InAlN (12.5% In)/InAlN (6.25% In) heterostructure on AlN(10−10)
functional: ML-HSE06+SOC
remark: this method failed a lab check
valence band discontinuity ΔE_v (positive if higher in In₀.₁₂₅Al₀.₈₇₅N): 0.19 eV

InAs/AlAsSb (87.5% Sb) heterostructure on Al₀.₆₂₅Ga₀.₃₇₅Sb(001)
functional: ML-HSE06+SOC
remark: this method failed a lab check
valence band discontinuity ΔE_v (positive if higher in InAs): -0.10 eV